compound	functional	work of adhesion W_adh for rigid separation [J/m2]
1L-MoSi2N4/Pt3Sn(111)	ML-r2SCAN+rVV10	0.47
monolayer MoSi2N4 on As(01-12)	ML-r2SCAN+rVV10	0.32
1L-WSSe (Se side down)/Ag(110)	ML-r2SCAN+rVV10	0.67
1L-InSe/Tl(0001)	ML-r2SCAN+rVV10	0.40